Approximate values from a learned model.

ML-r2SCAN run on LaHfAu [P63/mmc], (10-14) surface finished: WF = 3.23 eV
ML-r²SCAN+rVV10 run on amorphous Ge34In33Ti22Zn11 oxide (remark: a learned potential made the glass) finished: ΔE_form = -2.10 eV atom⁻¹
ML-r2SCAN run on Ni6OBi11 [C2] finished: modulus of rigidity (G) = 22.6 GPa
ML-r2SCAN run on PtBi on InGaP2(001) finished: interfacial energy γ = 0.52 J/m^2
ML-r²SCAN+rVV10 with HSE06 band edges run on HfZrO4(110) [P-1] [baddeleyite (110)] covered by ZrTe(10-10) [P-6m2], fit 4 (remark: this method failed a lab check) finished: n-type barrier height = 2.73 eV
ML-r²SCAN+rVV10 with HSE06 band edges run on Ca2SnO4(010) [Pbam] covered by VIr3(111) [Pm-3m] (remark: this method failed a lab check) finished: n-type barrier height = 1.27 eV
ML-r2SCAN run on A15 tantalum, dilute Sn impurity finished: solution energy E_sol (elemental solute reference) = -0.51 eV
ML-r2SCAN run on GeGa3Te4 [P-3m1] finished: bulk modulus K = 19.3 GPa
ML-r²SCAN with HSE06 band edges run on RbAu2OS4 [Ama2], H interstitial defect (H_i), growth conditions giving the lowest defect formation energy (remark: further charges may be stable) finished: formation energy with the Fermi level at midgap = 0.97 eV
ML-r²SCAN with HSE06's shift run on amorphous Ge–As–Te–Se (23 at.% Ge, 26 at.% As, 17 at.% Te and 34 at.% Se) (remark: a learned potential made the glass; this method failed a lab check) finished: predicted Tauc band gap = 1.00 eV
ML-r2SCAN run on strontium calcium tantalum phosphide (SrCa3Ta2P6) [P21], (001) surface finished: ionization potential (IP) = 3.46 eV
ML-r²SCAN+rVV10 run on interface between In(101) and ZnTiO3(10−14) (remark: this method failed a lab check) finished: interfacial work of separation = 0.58 J/m^2
an ML model of a dielectric-dependent hybrid with spin–orbit coupling run on PbHfO3/KTa0.75Nb0.25O3 on NdScO3(001) (remark: this method failed a lab check) finished: band offset VBM(first layer) − VBM(second layer) = 0.86 eV
ML-r2SCAN run on BeAl8Co8Si8Ir(001) surface [P4mm] finished: surface energy γ = 1.56 J/m^2
ML-r²SCAN+rVV10 run on monolayer h-BN on TiC(100) finished: work of adhesion W_adh for rigid separation = 0.40 J/m^2
ML-HSE06 with spin–orbit coupling run on Zn0.8125Mg0.1875S0.3125Se0.6875/AlxGa1−xP (x = 0.0625) interface on GaP0.9375As0.0625(001) (remark: this method failed a lab check) finished: band offset CBM(second layer) − CBM(first layer) = 0.11 eV
ML-r2SCAN run on La3MgAs3Te [I-43m] finished: E_f = -1.58 eV atom⁻¹
ML-r2SCAN run on amorphous Mg0.39Sr0.39Y0.22Ox (remark: a learned potential made the glass) finished: energy of formation per atom = -2.96 eV atom⁻¹
ML-r2SCAN run on aluminum boride (Al6B) [Cmcm] finished: modulus of rigidity (G) = 45.6 GPa
ML-r²SCAN with HSE06's shift run on amorphous Mo61Bi30Al9 oxide (remark: a learned potential made the glass; this method failed a lab check) finished: predicted Tauc band gap = 3.87 eV
ML-r2SCAN run on zirconium niobium nitride (ZrNb2N) [P4/nmm] finished: plasma energy ħω_p = 4.46 eV
ML-r²SCAN+D3 run on amorphous Ge–Te (13 at.% Ge and 87 at.% Te) (remark: a learned potential made the glass) finished: energy of formation per atom = 0.10 eV atom⁻¹
ML-r²SCAN+rVV10 run on cesium thallium bromide (CsTl4Br5) [Immm] finished: CBM effective mass = 0.48 m0
ML-r²SCAN+rVV10 run on Ta(110) on Ta-ended TaN(10−11) (tungsten carbide structure) (remark: this method failed a lab check) finished: interfacial work of separation = 4.53 J/m^2
ML-r2SCAN run on TaCo3Mn2 [P4/mmm] finished: E_f = -0.18 eV atom⁻¹
ML-r²SCAN+rVV10 run on amorphous Ge–Si–S (17 at.% Ge, 22 at.% Si and 61 at.% S) (remark: a learned potential made the glass) finished: ΔE_form = -0.47 eV atom⁻¹
ML-r2SCAN run on TiNbCo2 intermetallic [P4/mmm] finished: predicted energy gap = 0.00 eV
ML-r2SCAN run on AlTi4Si2N8 [R-3m] finished: E_f = -1.59 eV atom⁻¹
ML-r²SCAN+rVV10 run on P6/mmm YSi2(10-10) on Fm-3m Pt(100) (remark: this method failed a lab check) finished: interfacial work of separation = 5.50 J/m^2
ML-r²SCAN with HSE06 band edges run on Sr5Sc3Nb4AsO21 [Imm2], Sr antisite on the Nb site (Sr_Nb) (remark: further charges may be stable) finished: E(0/-1) - E_VBM = 0.78 eV
ML-r²SCAN+rVV10 with HSE06 band edges run on Imma Zn2SnO4(010) [spinel (110)] on F-43m GaSb(100), fit 2 finished: band offset VBM(film) − VBM(substrate) = -2.60 eV
ML-r2SCAN run on sodium europium yttrium oxide (NaEuY6O3) [Amm2], (111) surface finished: surface energy γ = 0.76 J/m^2